Formula	Space group	Functional	Predicted band-gap energy (incl. SOC) [eV]
Au1 Co2 Y3	P4/mmm, tetragonal	ML-DFT-r2SCAN	0.00
CsCuCl6	P-1	ML-DFT-HSE06	1.96
Pt1 Ru1 Te1 Zn1	F4̄3m, cubic	ML-DFT-r2SCAN	0.00
Ag1 Cd1 Nb3 O9	P1̄, triclinic	ML-DFT-HSE06	3.47
Zr3Zn9Ag4Pd2	P4/mmm	ML-r2SCAN+rVV10	0.00
Be1 O2 Sr1	Fmmm, orthorhombic	ML-DFT-HSE06	5.44
Au5 Pt9 Sr3 Zn16	C2/m, monoclinic	ML-DFT-r2SCAN	0.00
Cs3 Mo2 O24 Se6 V1	P1̄, triclinic	ML-PBE0	3.69
Rb3NaGa2Pb2	Pm	ML-DFT-r2SCAN	0.25
Cu2SnO4	Pnma	ML-DFT-HSE06	2.81
Sn6RhTe2I3	C2/m	ML-r2SCAN+rVV10	0.09
Cu1 Pt2 Se4	Fd3̄m, cubic	ML-r2SCAN+rVV10	0.00
Cu2 Pt4 Sb4 Sc3 Si2	P2₁/m, monoclinic	ML-DFT-r2SCAN	0.00
Gd1 K1 S4 Si1	P2₁, monoclinic	ML-DFT-HSE06	3.75
B3 Cs1 O9 Zn4	P2/c, monoclinic	ML-DFT-HSE06	4.89
Cu1 Mn3 Ta4	Pmmm, orthorhombic	ML-DFT-r2SCAN	0.00
Mn2GaBi	P4/nmm	ML-r2SCAN+rVV10	0.00
Ag6 Ga6 Ir1	Amm2, orthorhombic	ML-DFT-r2SCAN	0.00
ordered Rb₂.₅Li₀.₅As	P6₃/mmc, hexagonal	ML-DFT-HSE06	0.54
As4 Ba1 Cu2	P4/mmm, tetragonal	ML-DFT-r2SCAN	0.00
CrF6	P-1	ML-DFT-HSE06	3.21
F1 I3 Sn1 Te1 Tl2	P1̄, triclinic	ML-DFT-HSE06	1.20
Cl2 Eu1 H2 Mg1 O2	Cm, monoclinic	ML-DFT-r2SCAN	0.49
Ag4 Au3 V2	P1̄, triclinic	ML-DFT-r2SCAN	0.00
Bi3 F1 O4	P2/c, monoclinic	ML-DFT-r2SCAN	2.63
Rh1 S6 V2	C2/m, monoclinic	ML-r2SCAN+rVV10	0.01
Cd1 Li2 S1 Se3 Si1	R3̄m, rhombohedral	ML-DFT-HSE06	2.68
Ag3 S4 Ta1	Pnma, orthorhombic	ML-DFT-HSE06	2.58
Ir5Au2Zn	I4/mmm	ML-DFT-r2SCAN	0.00
Pt5 Zn1	C2/m, monoclinic	ML-DFT-r2SCAN	0.00
Rb5 Te3	R3̄m, rhombohedral	ML-DFT-HSE06	0.71
H2 I2 Pa1	R3̄m, rhombohedral	ML-DFT-HSE06	1.71